These calculated values have been blurred a little, so none is exact.

According to approximate HSE, the E_b for neutral pair from neutral constituents (positive if bound) for Mg on a lattice site adjacent to Be on a lattice site (MgC–BeC) in cubic carbon (Fd-3m) equals 6.60 eV.
Checked the approximate HSE E_b for neutral pair from neutral constituents (positive if bound) for a Zr atom occupying a Si lattice site adjacent to an As atom occupying a Si lattice site (ZrSi–AsSi) in alpha-quartz silica and got about 0.5 eV.
The E_b for neutral pair from neutral constituents (positive if bound) for a Hf atom occupying an In lattice site adjacent to a Hf atom occupying an In lattice site (HfIn–HfIn) in monoclinic IGZO (P2/m, ordered alloy), according to approximate HSE, is about -0.1 eV.
Approximate HSE predicts the E_b for neutral pair from neutral constituents (positive if bound) for an In-site vacancy adjacent to a W atom occupying an In lattice site (VIn–WIn) in bixbyite indium oxide (Ia-3) to be about 5.71 eV.
Note that the approximate HSE E_b for neutral pair from neutral constituents (positive if bound) for C on N's site next to interstitial Ga in wurtzite GaN (P63mc) is 3.95 eV.
For reference, the approximate HSE E_b for neutral pair from neutral constituents (positive if bound) for an interstitial H atom adjacent to an Y atom occupying an Al lattice site (H_i–Y_Al) in α-alumina is 0.20 eV.
Estimated E_b for neutral pair from neutral constituents (positive if bound) for an interstitial Ni atom adjacent to N on a lattice site (Ni_i–N_Si) in silicon (remark: the host may rearrange around N_Si–Ni_i(0)) (approximate HSE): about 0.4 eV.
This section concerns a Zn atom occupying a Ga lattice site adjacent to a Cd atom occupying a Ga lattice site (ZnGa–CdGa) in gallium nitride, whose E_b for neutral pair from neutral constituents (positive if bound) in approximate HSE is about -0.09 eV.
Using approximate HSE, we find that the E_b for neutral pair from neutral constituents (positive if bound) for an interstitial O atom adjacent to an interstitial H atom (O_i–H_i) in silicon is about 0.36 eV.
